Properties predicted by machine learning for real and hypothetical materials (not first-principles results):

Within ML-r2SCAN and r2SCAN+rVV10, Te3MoO8 (P-1) is found to have a wavenumber of the highest-lying longitudinal polar phonon of 852 1/cm. Within ML-r2SCAN and r2SCAN+rVV10, CaTeS3 (Pna21) is found to have a wavenumber of the highest-lying longitudinal polar phonon of 376 1/cm. AgYF4 (I41/a) was studied in ML-DFT (r2SCAN), where its wavenumber of the highest-lying longitudinal polar phonon equals 466 1/cm. Within ML-DFT (r2SCAN), LiSrAlF6 (Pc) is found to have a wavenumber of the highest-lying longitudinal polar phonon of 721 1/cm. Within ML-DFT (r2SCAN), Mg2ScGaAg2S6 (P-1) is found to have a wavenumber of the highest-lying longitudinal polar phonon of 420 1/cm. Within ML-r2SCAN+rVV10 and r2SCAN, ZrOTe (P4/nmm, no. 129) is found to have a wavenumber of the highest-lying longitudinal polar phonon of 594 1/cm. CsGdW2O8 (P2/c) was studied in ML-r2SCAN and HSE06, where its wavenumber of the highest-lying longitudinal polar phonon equals 953 1/cm. YAsF₈ (P2₁/m, no. 11) was studied in ML-DFT (r2SCAN), where its wavenumber of the highest-lying longitudinal polar phonon equals 785 1/cm.